Surrogate-model predictions

compound; space group; case; theory; remark; result
monoclinic hafnium oxide; -; (Lu(Hf) + Oᵢ) complex; ML-predicted DFT-HSE06; -; Eb (positive means attraction) for Lu(Hf)⁻¹ + Oᵢ⁺¹ ⇌ (Lu(Hf)-Oᵢ)⁰ 0.61 eV
zinc oxide; -; (La(Zn) + V(Zn)) complex; estimated DFT-HSE06; -; Eb (positive means attraction) for neutral defects 2.96 eV
gallium arsenide; -; (As(Ga) + Kᵢ) complex; estimated DFT-HSE06; shallow levels aren't counted; ε(+3/+2) − Ev 0.08 eV
alpha-alumina; R3̄c, no. 167; (I(O) + Hᵢ) complex; surrogate DFT-HSE06; -; Eb (positive means attraction) for I(O)⁺¹ + Hᵢ⁻¹ ⇌ (I(O)-Hᵢ)⁰ 0.95 eV
β-Ga2O3; C2/m; La on Ga's site next to Zr on Ga's site; surrogate DFT-HSE06; -; Eb (positive means attraction) for La(Ga)⁰ + Zr(Ga)⁺¹ ⇌ (La(Ga)-Zr(Ga))⁺¹ 0.1 eV
cubic carbon; Fd3̄m, no. 227; Ni interstitial migration, diamond-cubic, charge state +1; estimated DFT-r2SCAN; -; migration barrier 0.43 eV
4H-silicon carbide; -; (Se(C) + V(C)) complex; ML-estimated DFT-HSE06; -; Eb (positive means attraction) for Se(C)⁺¹ + V(C)⁰ ⇌ (Se(C)-V(C))⁺¹ 2.13 eV
monoclinic ordered Hf₀.₅Zr₀.₅O₂; Pc, no. 7; (Cu(Zr) + Zn(Zr)) complex, ordered alloy phase; ML-predicted DFT-HSE06; -; Eb (positive means attraction) for Cu(Zr)⁻¹ + Zn(Zr)⁻² ⇌ (Cu(Zr)-Zn(Zr))⁻³ 0.32 eV
gallium nitride; -; (Fᵢ + Liᵢ) complex; ML-predicted DFT-HSE06; -; Eb (positive means attraction) for neutral defects 3.43 eV
cubic boron nitride; F4̄3m, no. 216; (Re(B) + Sc(B)) complex; ML-predicted DFT-HSE06; shallow levels aren't counted; ε(+2/+1) − Ev 2.47 eV
C-type yttrium oxide; -; (Ge(Y) + Na(Y)) complex; estimated DFT-HSE06; -; Eb (positive means attraction) for EF at midgap 0.78 eV
beta-silicon nitride; P6₃/m, no. 176; (Ga(Si) + La(Si)) complex; ML-predicted DFT-HSE06; shallow levels aren't counted; ε(+1/0) − Ev 0.34 eV
CuAu-I ordered InGaAs2; P-4m2; Mg on In's site next to interstitial K, an ordered alloy; ML-estimated DFT-HSE06; -; Eb (positive means attraction) for Mg(In)⁻¹ + Kᵢ⁺¹ ⇌ (Mg(In)-Kᵢ)⁰ 0.36 eV
α-quartz SiO2; P3221; Sc on Si's site next to interstitial F; estimated DFT-HSE06; -; Eb (positive means attraction) for EF at midgap -0.43 eV
monoclinic zirconia; P2₁/c, no. 14; (Sr(Zr) + Cᵢ) complex; ML-predicted DFT-HSE06; -; Eb (positive means attraction) for Sr(Zr)⁻¹ + Cᵢ⁺⁴ ⇌ (Sr(Zr)-Cᵢ)⁺³ 1.41 eV
C-type scandium oxide; -; (Sn(Sc) + Zr(Sc)) complex; ML-predicted DFT-HSE06; shallow levels aren't counted; Ec − ε(0/-2) 0.34 eV
orthorhombic nickel monosilicide; Pnma, no. 62; vacancy-mediated In diffusion on the Si sublattice, orthorhombic; ML-DFT-r2SCAN; -; migration barrier 1.89 eV
rutile germanium dioxide; -; missing O atom paired with an interstitial vanadium atom; estimated DFT-HSE06; shallow levels aren't counted; ε(+5/+3) − Ev 1.13 eV
zinc-blende SiGe; F-43m; Ga on Si's site next to interstitial Be, an ordered alloy; surrogate DFT-HSE06; shallow levels aren't counted; ε(+1/-1) − Ev 0.77 eV
anatase TiO2; I41/amd; C on O's site next to Cl on O's site; estimated DFT-HSE06; -; Eb (positive means attraction) for C(O)⁺⁴ + Cl(O)⁺¹ ⇌ (C(O)-Cl(O))⁺⁵ -0.09 eV
monoclinic IGZO; P2/m, no. 10; (Al(In) + Mg(Ga)) complex, ordered alloy phase; estimated DFT-HSE06; shallow levels aren't counted; ε(+1/0) − Ev 0.14 eV
silicon; -; (Ag(Si) + S(Si)) complex; ML-predicted DFT-HSE06; shallow levels aren't counted; ε(0/-1) − Ev 0.94 eV
wurtzite AlN; P63mc; C on Al's site next to Mo on Al's site; ML-DFT-HSE06; -; Eb (positive means attraction) for EF at the VBM -0.88 eV
magnesium oxide; -; (V(Mg) + Beᵢ) complex; surrogate DFT-HSE06; shallow levels aren't counted; ε(+1/0) − Ev 0.36 eV